Rough figures, taken from calculations and perturbed at random.

The binding energy (positive if they attract) (Cl_C(+2) + P_Si(+1) → Cl_C–P_Si(+3)) that approximate HSE assigns to Cl on C's site next to P on Si's site in 4H-SiC (P63mc) is about -0.2 eV.
For a Hf dopant on a Ga site neighboring a N dopant on an O site in β-Ga₂O₃ (No. 12), approximate HSE gives the binding energy (positive if they attract) (between neutral defects) as 1.8 eV.
Result for substitutional Sb on Si site 4 (4 Ti and 3 Si neighbors) in layer 1 of the a-Ti₀.₅₀Si₀.₅₀/Si interface (sample 1), approximate HSE06 + SOC level, segregation energy from the bulk: -1.05 eV.
Entry for the In₀.₁₈₇₅Al₀.₅Ga₀.₃₁₂₅As₀.₄₃₇₅Sb₀.₅₆₂₅/InAs heterojunction on a (001) InAs substrate: approximate HSE06 + SOC hole barrier from the first layer into the second = about 0.13 eV.
Method: approximate r2SCAN+rVV10; property: work of separation; structure: the Rh(001)–polar orthorhombic hafnia-structured ZrO₂(210) interface (remark: this method failed a lab check: a work of adhesion's change between two substrates); value: 1.95 J/m².
Going by approximate HSE, the binding energy (positive if they attract) (Ca_Hf(0) + Cu_i(+2) → Ca_Hf–Cu_i(+2)) for a Ca dopant on a Hf site neighboring the Cu interstitial in baddeleyite-type HfO₂ (remark: the host may rearrange around Ca_Hf(0)) should be 0.71 eV.
In approximate r2SCAN+rVV10 with HSE06 band edges, the hole barrier associated with hexagonal MoSe₂(0001) contacted by δ-TaNi₃(001) (remark: this method failed a lab check: a barrier's change between two metals on one substrate) is about 0.7 eV.
Going by approximate r2SCAN with HSE06 band edges, the hole barrier for the Er/BAs(001) interface (remark: this method failed a lab check: a barrier's change between two contacts on one III–V crystal; this method failed a lab check: a barrier's change between two nitrides or other such compounds on Si or Ge; 4f levels left out) should be 0.50 eV.
When a F dopant on an O site neighboring a Sc dopant on a Zr site in monoclinic ZrO₂ is treated with approximate r²SCAN, the lowest energy found relative to the nearest pair (charge 0, 3.61 Å apart) is about 0.4 eV.
Here the unrelaxed work of separation for CuIr on amorphous ZrO2 (remark: a learned potential made the glass) is given by approximate r²SCAN as 2.18 J/m².
The predicted binding energy (positive if they attract) (between neutral defects) for O on N's site next to P on N's site in wurtzite GaN (P63mc), using approximate HSE, is 0.41 eV.
Using approximate r²SCAN, we find that the solute-vacancy binding energy (positive if they attract) for migration of the Ga_W–Vac_W pair in W (No. 229, bcc) is about 0.5 eV.
